Machine-learning estimates, not calculations

Calculations on interstitial C next to interstitial Ni in 4H-SiC (P63mc) with estimated HSE06 (remark: shallow levels aren't counted) yield a (2+/+) CTL above the VBM of 0.91 eV.

Calculations on the W_Hf–Hᵢ center in ferroelectric orthorhombic hafnium oxide with ML-HSE06 yield a pairing energy for (W_Hf-Hᵢ)⁰ formed from W_Hf⁺ + Hᵢ⁻ (isolated defects minus complex) of 1.01 eV.

With ML-estimated HSE06, we obtain for the Kᵢ–Liᵢ center in quartz (silica) (P3₂21) a pairing energy for (Kᵢ-Liᵢ)²⁺ formed from Kᵢ⁺ + Liᵢ⁺ (isolated defects minus complex) of -1.02 eV.